A fitted model's guesses for possibly hypothetical materials (not simulated directly).

[ML-RPBE] Sn(SO4)2·2H2O (P21/c, monoclinic), (001) facet: adsorption energy of atomic hydrogen at the GGA-RPBE level = 0.65 eV
[ML-r2SCAN+rVV10 with HSE06 band edges] 1L WSi2N4 on a rhenium (10-10) electrode (remark: this method failed a lab check): n-type Schottky barrier height = 0.76 eV